According to ML-DFT (r2SCAN), amorphous SiO2/HfO2 with an oxide layer of 50% Pa and 50% V (remark: a learned potential made the glass; this method failed a lab check; the HfO2 is largely crystalline) has a ΔVt of -0.258 V.
At the ML-hybrid DFT (HSE06) level, an oxygen-on-phosphorus substitution in IrP3 (iridium triphosphide) [#204] (remark: further charges may be stable) shows a (+1/0) CTL above the VBM of 0.01 eV.
According to an ML model of a dielectric-dependent hybrid+SOC, a KTaO3/Pb0.5Ca0.5ZrO3 heterostructure, (001) orientation, at the in-plane lattice constant of BiScO3 (remark: this method failed a lab check) has a band offset VBM(first layer) − VBM(second layer) of -1.05 eV.
According to ML-DFT (r2SCAN), C4H6NiS6 [#14] has a r2SCAN electronic dielectric constant of 5.10.
According to ML-r2SCAN+D3, amorphous Ge32Ga18Se38Te12 (remark: a learned potential made the glass) has an energy of formation of -0.22 eV per atom.
At the ML-DFT (r2SCAN) level, Ag2 Bi2 Mg3 S9 Sr2 [#2] shows a clamped-ion dielectric permittivity ε(∞) of 7.09.
At the ML-DFT (r2SCAN) level, Cu1 O3 Ta1 (0001) [#148] shows an ionization potential (IP) of 5.08 eV.
According to ML-DFT (r2SCAN), In2 N1 Ta1 (112) [#139] has an E_surf of 0.49 J/m2.
According to ML-DFT (r2SCAN), PtBe2Si [Fm-3m] has an estimated energy gap of 0.00 eV.
According to ML-r2SCAN+rVV10 with HSE06 band edges, Fm-3m KCl(100) on F-43m CdS(110) has a band offset VBM(film) − VBM(substrate) of -1.90 eV.
According to ML-DFT (r2SCAN), BaZrSi2O7 [C2] (at 300 K) has an isotopically pure κph of 4.4 W/(m K).
According to an ML model of a dielectric-dependent hybrid+SOC, LaSc0.75Lu0.25O3/LaInO3 on Sr0.5Ca0.5ZrO3(001) (remark: this method failed a lab check) has a band offset CBM(second layer) − CBM(first layer) of -1.28 eV.
At the ML-r2SCAN with HSE06 band edges level, the Si(001)–TiC interface, with segregated P (remark: this method failed a lab check) shows an electron barrier height of 0.27 eV.
At the ML-r2SCAN, without spin-orbit coupling, over all directions level, As6 Cd2 Cs2 K4 Mg3 Zn1 [#161] shows an electron band mass of 0.160 mₑ.
According to ML-hybrid DFT (HSE06), SmFeO3 (samarium ferrite) [#161] has a clamped-ion dielectric permittivity ε(∞) of 5.07.
At the ML-r2SCANh level, Al1 Hg1 In1 Se4 [#82] shows a clamped-ion dielectric permittivity ε(∞) of 6.62.